Rough figures, taken from calculations and perturbed at random

{"compound": "β-Ga2O3", "system": "Hf on Ga's site next to a vacancy of Ga", "method": "approximate HSE06", "remark": "Hf_Ga–v_Ga can rearrange into a lower defect", "E_C − ε(0/-2) [eV]": 2.12}
{"compound": "monoclinic HfO2", "system": "Ba on Hf's site next to N on O's site", "method": "approximate HSE06", "remark": "the host may rearrange around Ba_Hf–N_O(+3)", "distance of the +3/+2 level below the conduction band [eV]": 4.68}
{"compound": "rutile GeO2", "system": "Sb_Ge substitution paired with a missing germanium atom", "method": "approximate HSE06", "remark": "the host may rearrange around Sb_Ge–v_Ge(+1); the host may rearrange around Sb_Ge–v_Ge(0)", "charge transition level (+1/0) below the conduction band minimum [eV]": 2.01}
{"compound": "rhombohedral LaAlO3", "system": "complex of Si at an Al site and a V_La vacancy", "method": "approximate HSE06", "remark": "the host may rearrange around Si_Al–v_La(+1); the host may rearrange around Si_Al–v_La(0)", "+1/0 transition level relative to the CBM (downward) [eV]": 5.05}